Estimated by a model fitted to DFT

compound  symmetry  system  theory  migration barrier [eV]
wurtzite BeO  P63mc  Mo–vacancy pair moving on the Be sublattice, q=-1  ML-predicted r2SCAN  2.58
fluorite-type CaF2  Fm-3m  Sn interstitial migration, q=0  estimated r2SCAN  0.87
ZrO2  P42/nmc  Pt migration by the interstitial mechanism, tetragonal, charge +2  ML-estimated HSE06  2.37
α-quartz GeO2  P3121  W interstitial migration, q=0  estimated r2SCAN  1.46
monoclinic HfO2  P21/c  Te–vacancy pair moving on the O sublattice, q=+2  ML-predicted HSE06  3.02
SiC  P63mc  Cr migration by the vacancy mechanism, 4H, on C's site, paired with a vacancy of C, charge -1  ML-r2SCAN  4.23
ZnTe  F-43m  Si migration by the vacancy mechanism, zinc-blende, on Zn's site, paired with a vacancy of Zn, charge -2  ML-HSE06  1.63
zinc-blende GaP  F-43m  Te interstitial migration, q=+2  surrogate r2SCAN  1.43
zinc-blende CdTe  F-43m  Cu–vacancy pair moving on the Cd sublattice, q=-3  estimated r2SCAN  1.31
zinc-blende BAs  F-43m  Be–vacancy pair moving on the B sublattice, q=0  estimated HSE06  3.48
Al2O3  C2/m  Br migration by the vacancy mechanism, θ-phase, on O's site, paired with a vacancy of O, charge +1  ML-estimated r2SCAN  4.22
GaAs  F-43m  Hf migration by the interstitial mechanism, zinc-blende, charge +2  ML-estimated r2SCAN  1.67